Rough figures, taken from calculations and perturbed at random.

If you need the binding energy (neutral defects, positive if bound) for a pair made of a Mg dopant on a Sc site and a Zr dopant on a Sc site (MgSc–ZrSc) in cubic Sc2O3 (No. 206), approximate HSE06 gives about 5.5 eV.
At the approximate HSE06 level, the binding energy (neutral defects, positive if bound) for F on O's site next to F on O's site in cubic Y2O3 (Ia-3) is 0.7 eV.
For a system consisting of a pair made of a La dopant on an Al site and an Y dopant on an Al site (LaAl–YAl) in α-Al2O3, the approximate HSE06 binding energy (neutral defects, positive if bound) is 0.39 eV.
At the approximate HSE06 level, the binding energy (neutral defects, positive if bound) for Zr on Hf's site next to interstitial Li in monoclinic HfO2 (P21/c) (remark: some electrons of Zr_Hf–Li_i(0) may be the host's own) is 0.22 eV.
Question: For a magnesium divacancy (VMg–VMg) in MgO (remark: v_Mg–v_Mg(0) can rearrange into a lower defect; the host may rearrange around v_Mg–v_Mg(0)), what is the binding energy (neutral defects, positive if bound) in approximate HSE06? Answer: about 1.20 eV.
For a pair made of an Ag dopant on a Zn site and a H interstitial defect (Ag_Zn–H_i) in zinc-blende ZnS, we find the approximate HSE06 binding energy (neutral defects, positive if bound) to be about 2.50 eV.
For a pair made of a F dopant on a N site and an O dopant on a N site (FN–ON) in GaN, the binding energy (neutral defects, positive if bound) expected from approximate HSE06 is 0.80 eV.
System: a pair made of an Y dopant on an Al site and a N interstitial (Y_Al–N_i) in AlN; functional: approximate HSE06; binding energy (neutral defects, positive if bound): about 0.32 eV.
For a pair made of a Nb dopant on a Ti site and an O monovacancy (NbTi–VO) in rutile TiO2 (No. 136) (remark: sensitive to the host's soft mode), approximate HSE06 gives the binding energy (neutral defects, positive if bound) as about -0.82 eV.
What does approximate HSE06 give for the binding energy (neutral defects, positive if bound) of a pair made of an O dopant on a N site and a Zn dopant on a Ga site (ON–ZnGa) in GaN? 3.63 eV.
Within approximate HSE06, the binding energy (neutral defects, positive if bound) for a pair made of a Ga dopant on an In site and an O interstitial (Ga_In–O_i) in c-In2O3 comes to 0.19 eV.
